Estimates, from a fitted model

# ML-estimated linear thermal expansion coefficient [10⁻⁶/K]; ML-estimated atomic volume [Å³ per atom]; ML-estimated bulk modulus [GPa]; ML-estimated melting point T_m [K]; ML-estimated total thermal conductivity [W/m·K]
PrNO4, 18, 12.9, 75, 1163, 2.32
Ba2FeH6, 15, 13.6, 42.4, 1182, 2.28
VZnO3F, 10, 11.9, 89, 1129, 2.06
thallium(III) bromide, 35, 34, 12.7, 427, 0.433
BaV0.97Fe0.03O2.9, 12, 12.6, 153, 2054, 4.91
CeZr2Mn2Si4, 11, 16.9, 129, 1906, 3.67
PtZr2, 11, 20, 144, 1876, 9.3
PtZrCl6 (#221), 25, 26, 13.1, 754, 1.66